Neural-network predictions for possibly hypothetical materials (not simulated directly):

trigonal Sr<sub>2</sub>Al<sub>6</sub>Cu<sub>3</sub>Ni (P312, #149) by ML-r2SCAN => solar absorptance of an opaque sample 39 %
Bi4Te5Se (C2/m) by ML-r2SCAN+rVV10 => solar absorptance of an opaque sample 44 %